These calculated values have been blurred a little, so none is exact

Within approximate HSE06, B_Si–B_Si in 4H-silicon carbide is found to have a (−/0) thermodynamic transition level above the valence band edge of 1.09 eV.